A fitted model's guesses for possibly hypothetical materials (not first-principles results):

ML-HSE06 with spin–orbit coupling run on In0.4375Ga0.5625Sb/Hg0.5Cd0.5Te interface on MgTe(001) (remark: this method failed a lab check) finished: CBO (Hg0.5Cd0.5Te relative to In0.4375Ga0.5625Sb) = -0.1 eV
ML-HSE06 with spin–orbit coupling run on In0.25Ga0.75As/In0.0625Al0.625Ga0.3125As0.875Sb0.125 on InP(001) (remark: this method failed a lab check) finished: CBO (In0.0625Al0.625Ga0.3125As0.875Sb0.125 relative to In0.25Ga0.75As) = 0.7 eV
ML-HSE06 with spin–orbit coupling run on Si/Si0.875Ge0.03125Sn0.09375 interface on Si0.03125Ge0.96875(110) (remark: this method failed a lab check) finished: CBO (Si0.875Ge0.03125Sn0.09375 relative to Si) = 0.1 eV
ML-HSE06 with spin–orbit coupling run on AlSb/In0.75Ga0.25As0.5P0.5 interface on In0.8125Ga0.1875As(001) (remark: this method failed a lab check) finished: CBO (In0.75Ga0.25As0.5P0.5 relative to AlSb) = -1.0 eV
ML-HSE06 with spin–orbit coupling run on In0.125Al0.3125Ga0.5625N/Al0.875Ga0.125N interface on AlN(0001) (remark: this method failed a lab check) finished: CBO (Al0.875Ga0.125N relative to In0.125Al0.3125Ga0.5625N) = 1.3 eV
ML-HSE06 with spin–orbit coupling run on In0.0625Ga0.9375As0.5625Sb0.4375/In0.625Al0.0625Ga0.3125As on InAs(001) (remark: this method failed a lab check) finished: CBO (In0.625Al0.0625Ga0.3125As relative to In0.0625Ga0.9375As0.5625Sb0.4375) = -0.3 eV
ML-HSE06 with spin–orbit coupling run on In0.25Ga0.75As/Al0.875Ga0.125As on AlAs(001) (remark: this method failed a lab check) finished: CBO (Al0.875Ga0.125As relative to In0.25Ga0.75As) = 0.4 eV
ML-HSE06 with spin–orbit coupling run on In0.1875Al0.8125As0.4375P0.5625/In0.3125Al0.6875As0.25P0.75 interface on GaAs(001) (remark: this method failed a lab check) finished: CBO (In0.3125Al0.6875As0.25P0.75 relative to In0.1875Al0.8125As0.4375P0.5625) = 0.0 eV
ML-HSE06 with spin–orbit coupling run on Zn0.375Cd0.625S0.0625Se0.9375/In0.375Al0.625As interface on In0.75Al0.25As(001) (remark: this method failed a lab check) finished: CBO (In0.375Al0.625As relative to Zn0.375Cd0.625S0.0625Se0.9375) = 0.5 eV
ML-HSE06 with spin–orbit coupling run on Si0.9375Sn0.0625/Si0.625Ge0.375 on GaAs(001) (remark: this method failed a lab check) finished: CBO (Si0.625Ge0.375 relative to Si0.9375Sn0.0625) = 0.2 eV
ML-HSE06 with spin–orbit coupling run on GaAs0.9375P0.0625/In0.3125Al0.6875As interface on GaAs(001) (remark: this method failed a lab check) finished: CBO (In0.3125Al0.6875As relative to GaAs0.9375P0.0625) = 0.2 eV
ML-HSE06 with spin–orbit coupling run on Al0.5Ga0.5P0.5625Sb0.4375/Ge on Si0.59Ge0.41(001) (remark: this method failed a lab check) finished: CBO (Ge relative to Al0.5Ga0.5P0.5625Sb0.4375) = 0.1 eV